Source of all values: a machine-learned model estimating the named method's output, not calculations or measurements. Some random noise has been added.

The ML-predicted r²SCAN+rVV10 value of the film-substrate work of separation (including relaxation, with the impurity remaining on the surface where it is more stable) for an interface holding 12.7 oxygen atoms per square nanometre between TiN(001) and YF3(010) (remark: this method failed a lab check: a work of adhesion's change between two substrates) is 0.39 J/m2.
The short answer is that the ML-predicted HSE06 hybrid DFT binding energy of the complex (isolated defects minus complex) for neutral defects for Bi on Se's site next to Ge on Zn's site in zinc-blende ZnSe (F-43m) is 3.1 eV.
We consider the Ce(111)-on-PtCoO2(11-20) interface carrying 10.4 atoms/nm² of boron (remark: not checked against measurements), for which the ML-predicted r2SCAN meta-GGA work of adhesion (energy per area to part the interface into relaxed surfaces, leaving the impurity where the energy is lower) is 3.83 J/m2.
At the ML-predicted HSE06 hybrid DFT level, the E_bind (neutral defects, positive = bound) for the Re–Ti complex (Re_Ge–Ti_i) in germanium (Ge) is about 2.41 eV.
The predicted work of separation (relaxed separated slabs minus the joined interface, per unit area, with the impurity on its preferred side) for Sr-terminated SrHfO3(010) coated with Ti(0001), with 9.5 atoms/nm² of hydrogen at the boundary (remark: not checked against measurements), using ML-predicted r2SCAN meta-GGA, is 1.4 J/m2.
With the ML-predicted r2SCAN meta-GGA functional, the interfacial segregation energy for the Te_Si substitutional defect at the junction of HfIr3 and SiGe(110) (remark: an idealized interface) works out to about -2.17 eV.
Note that the ML-predicted HSE06 hybrid DFT pairing energy (isolated defects minus complex) for neutral pair from neutral constituents for a defect pair of a substitutional Sb impurity at the O site and a substitutional Ag impurity at the Be site in bromellite (beryllia) is about 2.2 eV.
Property: dopant segregation energy (positive if the dopant prefers the semiconductor interior to every interface site); system: the aluminum-on-Si substitution at the Li/Si(111) interface (remark: an idealized interface); ML-predicted r2SCAN meta-GGA value: -1.14 eV.
We consider the Ta_i defect at the V3B2/Si(001) interface (remark: an idealized interface), for which the ML-predicted r2SCAN meta-GGA dopant segregation energy is about -2.00 eV.
The ML-predicted HSE06 hybrid DFT number for the binding energy Eb (neutral pair from neutral constituents, positive if bound) of Zn on Cu's site next to interstitial Sc in Cu2O (Pn-3m) is about 0.82 eV.
The short answer is that the ML-predicted r2SCAN meta-GGA interfacial work of separation for the Cu(001)/TiSi-terminated Ti5Si3(0001) junction incorporating manganese at 0.40 monolayer coverage (remark: not checked against measurements) is 3.1 J/m2.
Using ML-predicted HSE06 hybrid DFT, we find that the binding energy of the complex for neutral pair from neutral constituents (positive = bound) for Be on Zn's site next to La on Zn's site in wurtzite ZnO (P63mc) is 0.9 eV.
Question: For the O_i-C_i associate in zinc-blende Si0.5Ge0.5 (ordered alloy), what is the binding energy Eb (neutral pair from neutral constituents, energy cost of separating the pair) in ML-predicted HSE06 hybrid DFT? Answer: 0.9 eV.
As for the Si-Zn pair (Si(W)–Znᵢ) in tungstenite (S₂W) (#194), the association energy (energy released on pairing) for neutral defects with ML-predicted HSE06 hybrid DFT comes out at 2.1 eV.
